These calculated values have been blurred a little, so none is exact.

In this work, the conduction band offset ΔEc (positive if lower in GaSe) for a vertical MoS2/GaSe heterostructure of monolayers at the approximate r2SCAN+rVV10 with HSE06 band edges level is about -0.94 eV.
Within the approximate r2SCAN+rVV10 with HSE06 band edges approximation, the conduction band offset ΔEc (positive if lower in Sb2Te2Se) for a vertical ZrS3/Sb2Te2Se heterostructure of monolayers takes the value 0.13 eV.
Checked the approximate r2SCAN+rVV10 with HSE06 band edges conduction band offset ΔEc (positive if lower in WSe2) for a vertical ZrS2/WSe2 heterostructure of monolayers and got -1.1 eV.
This section concerns a vertical CdI2/GaS heterostructure of monolayers, whose conduction band offset ΔEc (positive if lower in GaS) in approximate r2SCAN+rVV10 with HSE06 band edges is about 0.13 eV.
In the approximate r2SCAN+rVV10 with HSE06 band edges description of a vertical CH/MoTeS heterostructure of monolayers (remark: unreliable, as it has next to no gap), the conduction band offset ΔEc (positive if lower in MoTeS) is 3.49 eV.
Entry for CF on In2Se3-tet: approximate r2SCAN+rVV10 with HSE06 band edges conduction band offset ΔEc (positive if lower in In2Se3-tet) = 0.2 eV.
For a vertical WSeTe/PtTe2 heterostructure of monolayers, approximate r2SCAN+rVV10 with HSE06 band edges gives the conduction band offset ΔEc (positive if lower in PtTe2) as 0.52 eV.
The value we adopt for the approximate r2SCAN+rVV10 with HSE06 band edges conduction band offset ΔEc (positive if lower in BiTeBr) of a vertical MoSe2/BiTeBr heterostructure of monolayers is 1.8 eV.
Density functional theory with approximate r2SCAN+rVV10 with HSE06 band edges puts the conduction band offset ΔEc (positive if lower in WSTe) for LaOCl on WSTe at 1.20 eV.
For a vertical In2Se3-tet/MoSe2 heterostructure of monolayers, the conduction band offset ΔEc (positive if lower in MoSe2) at the approximate r2SCAN+rVV10 with HSE06 band edges level of theory is 0.1 eV.
The conduction band offset ΔEc (positive if lower in MoSe2) obtained with approximate r2SCAN+rVV10 with HSE06 band edges for a vertical BiITe/MoSe2 heterostructure of monolayers is about -0.79 eV.
System: a vertical BiOCl/antimonene heterostructure of monolayers; functional: approximate r2SCAN+rVV10 with HSE06 band edges; conduction band offset ΔEc (positive if lower in antimonene): about -1.07 eV.
In the case of PtSTe on ZrSSe (remark: unreliable, as it has next to no gap), the conduction band offset ΔEc (positive if lower in ZrSSe) from approximate r2SCAN+rVV10 with HSE06 band edges is about 1.27 eV.
